Neural-network predictions for materials that may not exist (not simulated directly).

Calculations on Sn in Cu at 450 K with ML-DFT (r2SCAN) yield a grain boundary segregation free energy of -0.63 eV.
With ML-DFT (r2SCAN), we obtain for Ca dissolved in Co at 600 K a grain boundary segregation free energy of -1.49 eV.
With ML-DFT (r2SCAN), we obtain for strontium in hexagonal close-packed cobalt at 900 K a grain boundary segregation free energy of -1.83 eV.
With ML-DFT (r2SCAN), we obtain for Hg dissolved in Ag at 500 K a grain boundary segregation free energy of -0.14 eV.
Calculations on Ti dissolved in Cu at 450 K with ML-DFT (r2SCAN) yield a grain boundary segregation free energy of -0.46 eV.
Calculations on H dissolved in Ni at 800 K with ML-DFT (r2SCAN) yield a grain boundary segregation free energy of -0.27 eV.
Calculations on Ba dissolved in Rh at 550 K with ML-DFT (r2SCAN) yield a grain boundary segregation free energy of -2.17 eV.
Calculations on B dissolved in Ni at 900 K with ML-DFT (r2SCAN) yield a grain boundary segregation free energy of -1.58 eV.
Calculations on Co dissolved in Pt at 900 K with ML-DFT (r2SCAN) yield a grain boundary segregation free energy of 0.05 eV.
With ML-DFT (r2SCAN), we obtain for Hf dissolved in Cu at 700 K a grain boundary segregation free energy of -0.84 eV.
With ML-DFT (r2SCAN), we obtain for La dissolved in Ru at 550 K a grain boundary segregation free energy of -1.62 eV.
Calculations on H dissolved in Ni at 500 K with ML-DFT (r2SCAN) yield a grain boundary segregation free energy of -0.29 eV.
With ML-DFT (r2SCAN), we obtain for S dissolved in Cu at 650 K a grain boundary segregation free energy of -0.97 eV.
With ML-DFT (r2SCAN), we obtain for Sb in Pd at 750 K a grain boundary segregation free energy of -0.35 eV.
With ML-DFT (r2SCAN), we obtain for C dissolved in Mo at 550 K a grain boundary segregation free energy of -2.27 eV.
With ML-DFT (r2SCAN), we obtain for As dissolved in Cu at 400 K a grain boundary segregation free energy of -0.64 eV.
Calculations on Sr dissolved in Ag at 550 K with ML-DFT (r2SCAN) yield a grain boundary segregation free energy of -0.92 eV.
With ML-DFT (r2SCAN), we obtain for W dissolved in Pt at 800 K a grain boundary segregation free energy of -0.02 eV.
With ML-DFT (r2SCAN), we obtain for As dissolved in W at 900 K a grain boundary segregation free energy of -1.81 eV.
With ML-DFT (r2SCAN), we obtain for Y in Cu at 650 K a grain boundary segregation free energy of -1.43 eV.
Calculations on P dissolved in Ti at 400 K with ML-DFT (r2SCAN) yield a grain boundary segregation free energy of -0.69 eV.
With ML-DFT (r2SCAN), we obtain for P dissolved in Cu at 450 K a grain boundary segregation free energy of -0.89 eV.
With ML-DFT (r2SCAN), we obtain for Zn dissolved in Ta at 550 K a grain boundary segregation free energy of -0.81 eV.
With ML-DFT (r2SCAN), we obtain for Ta dissolved in Ru at 400 K a grain boundary segregation free energy of -0.26 eV.
With ML-DFT (r2SCAN), we obtain for Hf dissolved in Cu at 750 K a grain boundary segregation free energy of -0.83 eV.
Calculations on B dissolved in Au at 750 K with ML-DFT (r2SCAN) yield a grain boundary segregation free energy of -0.22 eV.
Calculations on S dissolved in Al at 700 K with ML-DFT (r2SCAN) yield a grain boundary segregation free energy of -1.04 eV.
With ML-DFT (r2SCAN), we obtain for Sc dissolved in Cu at 550 K a grain boundary segregation free energy of -0.83 eV.
With ML-DFT (r2SCAN), we obtain for niobium in hexagonal close-packed cobalt at 800 K a grain boundary segregation free energy of -0.48 eV.
Calculations on K dissolved in Ni at 850 K with ML-DFT (r2SCAN) yield a grain boundary segregation free energy of -1.97 eV.
Calculations on Cl dissolved in Ti at 650 K with ML-DFT (r2SCAN) yield a grain boundary segregation free energy of -0.38 eV.
Calculations on Li dissolved in Au at 700 K with ML-DFT (r2SCAN) yield a grain boundary segregation free energy of -0.08 eV.